## melt-quenched amorphous Y₀.₉₇Hf₀.₀₃O₁.₅₁₅
ML-r2SCAN results
remark: a learned potential made the glass
static relative permittivity εr: 18

## melt-quenched amorphous Zn₀.₅₃Ba₀.₃₆Ti₀.₁₁O₁.₁₁
ML-r2SCAN results
remark: a learned potential made the glass
static relative permittivity εr: 15

## melt-quenched amorphous ZrHfOxNy (Zr:Hf = 62:38, O:N = 76:24)
ML-r2SCAN results
remark: a learned potential made the glass
static relative permittivity εr: 25

## melt-quenched amorphous B-H (17 at.% H, balance B, 2.167 g/cc)
ML-r2SCAN results
remark: a learned potential made the glass
static relative permittivity εr: 14

## melt-quenched amorphous Zn₀.₄₈Ga₀.₄₆W₀.₀₆O₁.₃₅
ML-r2SCAN results
remark: a learned potential made the glass
static relative permittivity εr: 13

## amorphous As19Se32S35Te14
ML-r2SCAN results
remark: a learned potential made the glass
static relative permittivity εr: 11

## amorphous Ge86Ba14 oxide
ML-r2SCAN results
remark: a learned potential made the glass
static relative permittivity εr: 8

## melt-quenched amorphous Hf₀.₃₅Y₀.₃₅Al₀.₃O₁.₆₇₅
ML-r2SCAN results
remark: a learned potential made the glass
static relative permittivity εr: 16

## melt-quenched amorphous Sn₀.₅₄Nb₀.₃₄Zn₀.₁₂O₂.₀₅
ML-r2SCAN results
remark: a learned potential made the glass
static relative permittivity εr: 17

## amorphous Sn69Ge19Zn12 oxide
ML-r2SCAN results
remark: a learned potential made the glass
static relative permittivity εr: 14

## amorphous Ge25Sb7Te46Se22
ML-r2SCAN results
remark: a learned potential made the glass
static relative permittivity εr: 22

## melt-quenched amorphous Ta₀.₆₇Li₀.₃₃O₁.₈₄
ML-r2SCAN results
remark: a learned potential made the glass
static relative permittivity εr: 17

## amorphous Lu58Mo24Hf18 oxide
ML-r2SCAN results
remark: a learned potential made the glass
static relative permittivity εr: 16

## melt-quenched amorphous Sn₀.₁₇Si₀.₁₈Te₀.₀₉Se₀.₅₆
ML-r2SCAN results
remark: a learned potential made the glass
static relative permittivity εr: 15

## amorphous Zr79Ta21 oxide
ML-r2SCAN results
remark: a learned potential made the glass
static relative permittivity εr: 23

## melt-quenched amorphous Zr₀.₅₆Ta₀.₂₃La₀.₂₁O₂.₀₁
ML-r2SCAN results
remark: a learned potential made the glass
static relative permittivity εr: 23

## melt-quenched amorphous Si₀.₁₁C₀.₇₇O₀.₀₄H₀.₀₈ (2.649 g/cc)
ML-r2SCAN results
remark: a learned potential made the glass
static relative permittivity εr: 13

## melt-quenched amorphous Bi₀.₁₉Ge₀.₀₅Se₀.₇₆
ML-r2SCAN results
remark: a learned potential made the glass
static relative permittivity εr: 17

## melt-quenched amorphous YWHfZrOxNy (Y:W:Hf:Zr = 36:35:19:10, O:N = 92:8)
ML-r2SCAN results
remark: a learned potential made the glass
static relative permittivity εr: 17

## amorphous Sn73Ge27 oxide
ML-r2SCAN results
remark: a learned potential made the glass
static relative permittivity εr: 13

## melt-quenched amorphous Nb₀.₂₈Si₀.₁₅Te₀.₅₇
ML-r2SCAN results
remark: a learned potential made the glass
static relative permittivity εr: 17

## amorphous Si66Mo34 oxynitride with 52% N
ML-r2SCAN results
remark: a learned potential made the glass
static relative permittivity εr: 11

## amorphous In52Fe33Sn15 oxide
ML-r2SCAN results
remark: a learned potential made the glass
static relative permittivity εr: 16

## melt-quenched amorphous Si₀.₀₄B₀.₀₇Se₀.₈₉
ML-r2SCAN results
remark: a learned potential made the glass
static relative permittivity εr: 8

## amorphous Y66Nb34 oxide
ML-r2SCAN results
remark: a learned potential made the glass
static relative permittivity εr: 21

## melt-quenched amorphous In₀.₅Sn₀.₂₂Ga₀.₁₉Zn₀.₀₉O₁.₅₆₅
ML-r2SCAN results
remark: a learned potential made the glass
static relative permittivity εr: 15

## melt-quenched amorphous Hf₀.₆₆Nb₀.₁₈Y₀.₁₆O₂.₀₁
ML-r2SCAN results
remark: a learned potential made the glass
static relative permittivity εr: 20

## amorphous Ga68Ge32 oxide
ML-r2SCAN results
remark: a learned potential made the glass
static relative permittivity εr: 10

## melt-quenched amorphous YHfOxNy (Y:Hf = 52:48, O:N = 64:36)
ML-r2SCAN results
remark: a learned potential made the glass
static relative permittivity εr: 21

## melt-quenched amorphous SiSrOxNy (Si:Sr = 83:17, O:N = 90:10)
ML-r2SCAN results
remark: a learned potential made the glass
static relative permittivity εr: 6.1

## melt-quenched amorphous Ta₀.₆P₀.₄O₂.₅
ML-r2SCAN results
remark: a learned potential made the glass
static relative permittivity εr: 12

## melt-quenched amorphous Al₀.₅₁Li₀.₄₂Ti₀.₀₇O₁.₁₁₅
ML-r2SCAN results
remark: a learned potential made the glass
static relative permittivity εr: 9